Estimates from a network trained on simulations:

crystal & space group & theory & remark & estimated bandgap [eV] \\
\hline
ZrHo$_{6}$Zn$_{5}$ & Amm2 & ML-r2SCAN meta-GGA & 4f levels left out & 0.00 \\
Cr3AsSe & I4/mcm & ML-r2SCAN meta-GGA & - & 0.00 \\
VMn$_{4}$Co$_{14}$ & P-1 & ML-r2SCAN meta-GGA & - & 0.00 \\
Sm2EuS5 & Pnma & ML-r2SCAN meta-GGA & 4f levels left out & 0.00 \\
Y3SbSe2 & Immm & ML-DFT (PBEsol) & - & 0.00 \\
BeZn$_{2}$HgO$_{4}$ & Pc & ML-r2SCAN+rVV10 & - & 0.89 \\
Ta$_{2}$NiMn$_{3}$ & P4/mmm & ML-r2SCAN meta-GGA & - & 0.00 \\
Sb4ZnRh5 & P4/mmm & ML-r2SCAN meta-GGA & - & 0.00 \\